## hexagonal BN (0001) with a tetragonal Hf3Ge2 (100) overlayer
ML-r2SCAN+rVV10 with HSE06 band edges results
remark: this method failed a lab check
electron Schottky barrier: 1.58 eV